# Machine-learning estimates for possibly hypothetical materials

Task: estimate the ML-r²SCAN result for a neutral palladium vacancy defect in Pd16S7 [I-43m] (Pd-rich chemical potentials).
Answer: formation energy 0.64 eV

Q: What does ML-r²SCAN give for a neutral Y vacancy in KNaYTaO5 [P4/nmm] (Y-rich)?
A: The formation energy is 13.74 eV.

Q: What does ML-r²SCAN give for a neutral titanium vacancy defect in Ti5Si4 [P41212] (Ti-rich chemical potentials)?
A: The formation energy is 3.13 eV.

Task: estimate the ML-r²SCAN result for a neutral oxygen vacancy defect in Sr2AlO3Br [P21/c] (O-rich chemical potentials).
Answer: formation energy 6.28 eV